Q: What does ML-r2SCAN+rVV10 give for monoclinic Re2NS2Cl11 (C2/c, No. 15)?
A: The hole mass is 16.9 m_e.

Q: What does ML-r2SCAN+U and HSE06 give for ErCo2CuTcO7 (P-1)?
A: The static dielectric constant is 15.6.

Task: estimate the ML-HSE06 result for a Cd interstitial in rhombohedral GaInZnO4 (R3m, No. 160) (remark: further charges may be stable).
Answer: transition level above valence band (+1/0) 2.95 eV

Q: What does ML-r2SCAN give for tetragonal AlAsO4 (P4/mmm, No. 123) (remark: without LO-TO splitting)?
A: The highest zone-center phonon frequency is 866 cm⁻¹.

Q: What does ML-r2SCAN with HSE06 band edges give for a K substitutional on O in trigonal TlAs2O6 (P-31m, No. 162) (remark: further charges may be stable)?
A: The transition level above valence band (0/-1) is 2.03 eV.

Q: What does ML-r2SCAN give for HfO2-K2O-Al2O3 glass (molar ratio 59.2:20.4:20.4) (remark: a learned potential made the glass)?
A: The static dielectric constant is 11.5.

Task: estimate the ML-r2SCAN result for hexagonal Cr10N9 (P-6m2, No. 187).
Answer: formation energy -0.60 eV per atom

Q: What does ML-r2SCAN+rVV10 give for amorphous Bi53La21Te14Ni12 oxide (remark: a learned potential made the glass)?
A: The density is 7.23 g/cm³.

Q: What does ML-RPBE give for the (112) facet of tetragonal Pd2Pt2Sm (P4/nmm, No. 129)?
A: The adsorption energy of O by RPBE is 0.49 eV.

Q: What does ML-r2SCAN give for orthorhombic Zr2P (Pnma, No. 62)?
A: The plasma frequency is 2.70 eV.

Task: estimate the ML-r2SCAN result for orthorhombic TiRaO3 (Cmc2_1, No. 36).
Answer: electronic permittivity 5.01

Task: estimate the ML-r2SCAN result for tetragonal PtZnY (P4/nmm, No. 129).
Answer: formation energy -0.95 eV per atom

Q: What does ML-r2SCAN+rVV10 give for Sr-terminated SrHfO3 (010) (orthorhombic perovskite type) covered by Pb (001) (remark: this method failed a lab check)?
A: The work of separation is 0.49 J/m².

Q: What does ML-r2SCAN+rVV10 with HSE06 band edges give for a PdBi2 contact to single-layer SnO (remark: this method failed a lab check)?
A: The electron barrier is 1.54 eV.

Q: What does ML-r2SCAN+rVV10 with HSE06 band edges give for BeO (11−20) (wurtzite type) covered by NiAl (110)?
A: The electron barrier is 4.97 eV.

Task: estimate the ML-r2SCAN result for the (10-14) surface of Na9Ag3BiTa3O16 (R3m).
Answer: surface energy 0.76 J/m²

Q: What does ML-r2SCAN give for amorphous Si33Ge21Te28Se18 (remark: a learned potential made the glass)?
A: The static dielectric constant is 13.6.

Q: What does an ML model of the study of adsorption in HSE06 (starting from r2SCAN's structures) give for the (01-12) facet of rhombohedral Co3Fe2Mn (R3, No. 146)?
A: The adsorption energy of F by HSE06 is -1.02 eV.

Task: estimate the ML-r2SCAN result for cubic Ti8SiFe7 (Pm-3m, No. 221).
Answer: shear modulus 116 GPa

Q: What does ML-r2SCAN with HSE06's shift give for Ga56Zr21Se16Si7 glass (remark: a learned potential made the glass; this method failed a lab check)?
A: The predicted Tauc gap is 1.85 eV.

Q: What does ML-r2SCAN give for Zr in Au at 800 K?
A: The free energy of segregation to grain boundaries is -0.18 eV.

Task: estimate the ML-r2SCAN with HSE06 band edges result for Ta3B4 on AlGaN2(000-1) (remark: this method failed a lab check).
Answer: electron barrier 1.50 eV

Task: estimate the ML-r2SCAN result for tetragonal Rh3Ga2Al3 (P-42m, No. 111).
Answer: formation energy -0.75 eV per atom

Q: What does ML-r2SCAN give for monoclinic OsAgF5 (C2/c, No. 15) (remark: without LO-TO splitting)?
A: The highest zone-center phonon frequency is 638 cm⁻¹.

Q: What does ML-r2SCAN+rVV10 with HSE06 band edges give for SrPo (100) contacted by Au (111) (remark: this method failed a lab check)?
A: The electron barrier is 0.96 eV.

Task: estimate the ML-r2SCAN result for orthorhombic La3B7C13 (Pmm2, No. 25).
Answer: bulk modulus 159 GPa

Q: What does ML-r2SCAN+rVV10 give for monoclinic K3Sb4As8Br3O18 (C2, No. 5)?
A: The shear modulus is 11.8 GPa.

Task: estimate the ML-GW (G0W0 from r2SCAN) result for tetragonal Sn3Co2Fe3Ge6S14 (I-42m, No. 121).
Answer: predicted band gap 0.90 eV

Task: estimate the ML-r2SCAN+rVV10 result for Sc56Se44 glass (remark: a learned potential made the glass).
Answer: density 4.18 g/cm³

Task: estimate the ML-r2SCAN result for tetragonal Cu3VTi2Si3P3 (P-4m2, No. 115).
Answer: shear modulus 92 GPa

Task: estimate the ML model of a dielectric-dependent hybrid with spin–orbit coupling result for the junction between β-Al1.5Ga0.5O3 and β-Al0.75In0.25GaO3, (−201) orientation, at the in-plane lattice constant of β-Ga2O3 (remark: this method failed a lab check).
Answer: hole barrier from the first layer into the second -0.42 eV

Task: estimate the ML-r2SCAN+rVV10 result for amorphous Si62Mg34Al4 oxide (remark: a learned potential made the glass).
Answer: density 2.60 g/cm³